Machine-learning estimates for real and hypothetical materials (not calculations)

Calculations on the AgNbO₃/PbTiO₃ heterojunction, coherently strained to (001)-oriented LaScO₃ with an ML model of a dielectric-dependent hybrid + SOC (remark: this method failed a lab check) yield a hole barrier from the first layer into the second of -0.26 eV.
With an ML model of a dielectric-dependent hybrid + SOC, we obtain for the β-Al₀.₇₅In₀.₂₅GaO₃/β-Al₁.₂₅In₀.₂₅Ga₀.₅O₃ heterojunction, coherently strained to (2̄01)-oriented β-Al₀.₂₅Ga₁.₇₅O₃ (remark: this method failed a lab check) a hole barrier from the first layer into the second of 0.18 eV.
Calculations on the β-(Al₀.₇₅Ga₀.₂₅)₂O₃/β-Lu₂O₃ heterojunction, coherently strained to (001)-oriented β-AlIn₀.₂₅Ga₀.₇₅O₃ with an ML model of a dielectric-dependent hybrid + SOC (remark: this method failed a lab check) yield a hole barrier from the first layer into the second of -0.93 eV.
Calculations on AgNbO3/Sr0.5Pb0.5SnO3 on PbTiO3(001) with an ML model of a dielectric-dependent hybrid + SOC (remark: this method failed a lab check) yield a hole barrier from the first layer into the second of 0.15 eV.
Calculations on the K₀.₅Ag₀.₅TaO₃/La₀.₅Y₀.₅Al₀.₇₅Ga₀.₂₅O₃ heterojunction, coherently strained to (001)-oriented LSAT with an ML model of a dielectric-dependent hybrid + SOC (remark: this method failed a lab check) yield a hole barrier from the first layer into the second of 0.66 eV.
Calculations on the β-Al₀.₅In₀.₂₅Ga₁.₂₅O₃/β-Al₀.₅In₀.₅GaO₃ heterojunction, coherently strained to (2̄01)-oriented β-AlGaO₃ with an ML model of a dielectric-dependent hybrid + SOC (remark: this method failed a lab check) yield a hole barrier from the first layer into the second of -0.27 eV.
Calculations on the Ba₀.₅Pb₀.₅TiO₃/Ba₀.₅Sr₀.₅TiO₃ heterojunction, coherently strained to (001)-oriented KTaO₃ with an ML model of a dielectric-dependent hybrid + SOC (remark: this method failed a lab check) yield a hole barrier from the first layer into the second of 0.58 eV.
Calculations on the CaSnO₃/BiScO₃ heterojunction, coherently strained to (001)-oriented Ba₀.₅Pb₀.₅Ti₀.₂₅Ge₀.₇₅O₃ with an ML model of a dielectric-dependent hybrid + SOC (remark: this method failed a lab check) yield a hole barrier from the first layer into the second of -1.74 eV.